{"formula": "(11-20)-oriented Be3AlPS3 surface", "sg": "No. 160", "xc": "ML-r²SCAN", "ionization potential [eV]": 6.2}
{"formula": "(10-10)-oriented Sr2MgH6 surface", "sg": "No. 164", "case": "from the bulk band edges", "xc": "ML-HSE06", "ionization potential [eV]": 3.5}
{"formula": "Pt3Ga2SbSi3", "sg": "Pmmn", "xc": "ML-r²SCAN", "predicted band gap Eg [eV]": 0.0}
{"formula": "Ca2TiGeO6", "sg": "P4/mmm", "xc": "ML-r2SCAN+rVV10", "formation energy from the elements [eV atom⁻¹]": -3.0}
{"formula": "monoclinic perovskite ScBiO3", "xc": "ML-r²SCAN", "remark": "without LO-TO splitting", "highest Γ-point phonon frequency [cm^-1]": 665}
{"formula": "AlAs", "sg": "No. 216", "case": "vacant arsenic site (Va_{As})", "xc": "ML-HSE06", "remark": "further charges may be stable", "(0/1−) CTL above the VBM [eV]": 1.5}
{"formula": "glassy (SrO)0.64(SiO2)0.3(TiO2)0.06", "xc": "an ML model of a learned potential", "density [g/cm³]": 4.0}
{"formula": "(110)-oriented Sc5Ge2 surface", "sg": "No. 15", "xc": "ML-r²SCAN", "γ_surf [J/m^2]": 1.4}
{"formula": "glassy (GeO2)0.699(SnO2)0.226(Ga2O3)0.075", "xc": "ML-r2SCAN+rVV10", "remark": "a learned potential made the glass", "formation energy per atom [eV atom⁻¹]": -1.7}
{"formula": "Li4PbGe2S6", "sg": "No. 5", "xc": "ML-r²SCAN", "hole effective mass [mₑ]": 0.8}
{"formula": "Sr7Hf(BO3)6", "sg": "No. 148", "case": "substitutional germanium impurity at the boron site (Ge_{B})", "xc": "ML-HSE06", "remark": "further charges may be stable", "(1+/0) CTL above the VBM [eV]": 3.2}
{"formula": "a-TeO2–SnO2–In2O3–Al2O3 (44.4 mol% TeO2, 32.1 mol% SnO2, 16 mol% In2O3, 7.4 mol% Al2O3)", "xc": "ML-r2SCAN+rVV10", "remark": "a learned potential made the glass", "formation energy per atom [eV atom⁻¹]": -1.7}
{"formula": "NaSm(SO4)2·H2O", "sg": "No. 154", "xc": "ML-r²SCAN", "hole effective mass [mₑ]": 14}
{"formula": "(102)-oriented Mg2InTi2TaO10 surface", "sg": "No. 57", "xc": "ML-r²SCAN", "ionization potential [eV]": 6.7}
{"formula": "junction between InP and Zn0.125Cd0.5625Mg0.3125S0.5Se0.5, pseudomorphic on GaP(001)", "xc": "ML-HSE06 + SOC", "remark": "this method failed a lab check", "valence band step from Zn0.125Cd0.5625Mg0.3125S0.5Se0.5 to InP [eV]": 1.0}
{"formula": "Ca3La2As4", "sg": "No. 58", "xc": "ML-HSE06", "predicted band gap Eg [eV]": 0.9}